ML-r²SCAN+rVV10 gives CaY2Te4 in P-421m a mean electron effective mass of 0.43 electron masses.

ML-r²SCAN+rVV10 gives RaSrNF in P-1 a mean electron effective mass of 0.40 electron masses.

ML-DFT-r2SCAN predicts that SrZn$_{3}$(CO$_{3}$)$_{4}$ in R32 has a mean electron effective mass of 0.94 electron masses.

ML-r²SCAN+rVV10 gives MgGaAlTe2S2 in C2 a mean electron effective mass of 0.42 electron masses.

ML-r²SCAN+rVV10 gives Ag$_{2}$CdSnBr$_{6}$ in R3 a mean electron effective mass of 0.63 electron masses.

ML-DFT-r2SCAN predicts that Cu2SbPO7 in Cm has a mean electron effective mass of 8.0 electron masses.

ML-r²SCAN+U gives FeMnV(AsO$_{4}$)$_{2}$F$_{2}$ in P1 a mean electron effective mass of 6.7 electron masses.

ML-DFT-r2SCAN predicts that CaNb2O6 in P-31m has a mean electron effective mass of 3.6 electron masses.

ML-r²SCAN+rVV10 predicts that Li$_{3}$TlS$_{3}$ in C2/c has a mean electron effective mass of 0.56 electron masses.

ML-DFT-r2SCAN predicts that Cs9Rb3Mg3PdO8 in P-421m has a mean electron effective mass of 1.84 electron masses.

ML-r²SCAN+rVV10 predicts that RaSeF in C2/m has a mean electron effective mass of 1.50 electron masses.

ML-r²SCAN+U gives Lu2Mo2O7 in Pm a mean electron effective mass of 2.58 electron masses.

ML-r²SCAN+rVV10 gives RbSrBr2F in P4/mmm a mean electron effective mass of 0.38 electron masses.

ML-HSE06 with spin-orbit coupling where it matters gives Dy$_{4}$Al$_{8}$As$_{3}$PBr$_{24}$ in P2$_{1}$/c (carriers: both) a mean electron effective mass of 3.7 electron masses.

ML-r²SCAN+U predicts that GaNbWO$_{6}$ in P-42$_{1}$m has a mean electron effective mass of 2.33 electron masses.

ML-r²SCAN+rVV10 predicts that BaErNiSe$_{3}$ in Cmcm has a mean electron effective mass of 2.27 electron masses.